Formula, Symmetry, System, Theory, Remark, Result
Ni (001) bonded to LiTaO₃ (101̄0) (lithium niobate structure), -, -, ML-r²SCAN+rVV10 with HSE06 band edges, -, ΦBn 1.47 eV
Gd₂Se₃O₁₂, Pbcn, -, ML-r2SCAN meta-GGA, -, electron effective mass 0.91 m_0
Al(111) on B-ended ScB2(11−21) (aluminium diboride structure), -, -, ML-r²SCAN+rVV10, this method failed a lab check, work of separation 2.88 J m-2
Pt₃Te₄ contact on β-Ga₂O₃ (100), -, -, ML-r2SCAN meta-GGA, -, energy per unit interface area 1.20 J m-2
Cs₂RbBiF₆, Fm3̄m, -, ML-r²SCAN+rVV10, -, predicted energy gap 5.24 eV
"BiAl₀.₇₅Y₀.₂₅O₃/KNb₀.₅Sb₀.₅O₃ heterojunction, pseudomorphic on LaScO₃(001)", -, -, an ML model of a dielectric-dependent hybrid with spin–orbit coupling, this method failed a lab check, Ev(BiAl₀.₇₅Y₀.₂₅O₃) - Ev(KNb₀.₅Sb₀.₅O₃) 0.58 eV
"P-3m1 Ba5Nb4O15(0001) on P63/mmc Ti(0001), fit 2", -, -, ML-r²SCAN+rVV10, this method failed a lab check, work of separation 2.55 J m-2
Sc₂Si₂O₇ (scandium pyrosilicate), C2/m, (311̄) facet, an ML model of the study of adsorption in HSE06+D4 (starting from r²SCAN's structures), -, OH adsorption energy (HSE06+D4) 1.73 eV